AlBiO3 (#148) / ML-r2SCAN (remark: without LO-TO splitting) / maximum zone-center phonon frequency (no LO-TO splitting): 738 1/cm
ScB12 on CdTe(001) / ML-r2SCAN / specific interface energy γi: 1.6 J/m^2
CaC2O4 (Pmna), Mg on O's site / ML-r2SCAN with HSE06 band edges (remark: further charges may be stable) / (0/1−) defect level above the top of the valence band: 4.4 eV
IGZO (#63), Li_Zn / ML-DD-RSH-CAM (remark: further charges may be stable) / (0/1−) defect level above the top of the valence band: 2.1 eV
Mn2GeSe4 (#121) / ML-r2SCAN+rVV10 / mh*: 2.0 m_e
ZrAmO3 (#62) / ML-HSE06 with spin-orbit coupling where it matters, over all directions / electron effective mass m*: 0.8 m_e
KNb0.5Sb0.5O3/PbGeO3 grown on YScO3(001) / an ML model of a dielectric-dependent hybrid+SOC (remark: this method failed a lab check) / Ec(PbGeO3) - Ec(KNb0.5Sb0.5O3): -2.5 eV
Ni3Pt2Ir (C2/m) / ML-r2SCAN / Drude plasma energy ħΩ_p: 4.8 eV